{"compound": "SrMg2V2O8", "space_group": "I41/acd", "method": "ML-r2SCAN", "static permittivity": 11.1}
{"compound": "amorphous H33C25Si31O11 at 2.637 g/cm³", "method": "ML-r2SCAN+rVV10", "remark": "a learned potential made the glass", "Young's modulus [GPa]": 191}
{"compound": "orthorhombic K3PO4", "space_group": "Pmn21", "method": "ML-DD-r2SCANH", "estimated band gap [eV]": 8.39}
{"compound": "monoclinic Bi2CrSbS6", "space_group": "P21/c", "method": "ML-HSE06", "electronic permittivity": 11.2}
{"compound": "As0.63Se0.2S0.17 glass", "method": "ML-r2SCAN+D3", "remark": "a learned potential made the glass", "formation energy [eV/atom]": 0.03}
{"compound": "Ta4GeSi7", "space_group": "P-1", "system": "(23-1) surface", "method": "ML-r2SCAN+rVV10", "surface energy [J/m²]": 2.12}
{"compound": "Re/CdS(0001) Schottky junction", "method": "ML-r2SCAN", "interface energy [J/m²]": 1.08}
{"compound": "CoSi/c-BN(001) Schottky junction", "method": "ML-r2SCAN with HSE06 band edges", "remark": "this method failed a lab check", "electron barrier [eV]": 3.07}